At the ML-DFT (r2SCAN) level, Cu₆LiMg₉Pt₅ [R3̄, no. 148] shows an estimated Eg of 0.00 eV.
According to ML-DFT (r2SCAN), SbSr on amorphous HfO2 with 4.5 O/nm² between them (remark: a learned potential made the glass; this method failed a lab check) has a metal gate effective work function of 4.04 eV.